These calculated values have been blurred a little, so none is exact.

The approximate r²SCAN functional places the free energy of segregation to grain boundaries for Al with Ge in solid solution (850 K) at -0.18 eV.
In this work, the free energy of segregation to grain boundaries for Au with Ca in solid solution (900 K) at the approximate r²SCAN level is -0.19 eV.
If approximate r²SCAN is used for Rh with In in solid solution (500 K), the resulting free energy of segregation to grain boundaries is -0.73 eV.
The approximate r²SCAN result for the free energy of segregation to grain boundaries of Ni with La in solid solution (900 K) is about -2.2 eV.
In this work, the free energy of segregation to grain boundaries for W with Ir in solid solution (600 K) at the approximate r²SCAN level is about -1.5 eV.
Approximate r²SCAN puts the free energy of segregation to grain boundaries for S in Rh at 850 K at about -1.91 eV.
The approximate r²SCAN number for the free energy of segregation to grain boundaries of Pt in Mo at 500 K is about -1.4 eV.
For the free energy of segregation to grain boundaries for Ru with Y in solid solution (700 K), the approximate r²SCAN value is -1.0 eV.
[approximate r²SCAN] The free energy of segregation to grain boundaries for Pt with Bi in solid solution (600 K) is about -0.74 eV.
With exchange and correlation described by approximate r²SCAN, the free energy of segregation to grain boundaries for Ag with K in solid solution (550 K) is about -1.0 eV.
Note that the approximate r²SCAN free energy of segregation to grain boundaries for H in Rh at 750 K is -0.46 eV.
Within approximate r²SCAN, the free energy of segregation to grain boundaries for Pt with Cr in solid solution (900 K) comes to 0.16 eV.
Next is Ag with S in solid solution (500 K), where approximate r²SCAN puts the free energy of segregation to grain boundaries at about -0.59 eV.
Approximate r²SCAN free energy of segregation to grain boundaries for Ag with Hg in solid solution (650 K): -0.30 eV.
The approximate r²SCAN free energy of segregation to grain boundaries for Pt with Bi in solid solution (600 K) is about -0.83 eV.
Note that the approximate r²SCAN free energy of segregation to grain boundaries for W with Ge in solid solution (400 K) is -1.48 eV.
Turning to B in Ir at 650 K, the approximate r²SCAN free energy of segregation to grain boundaries amounts to about -1.67 eV.
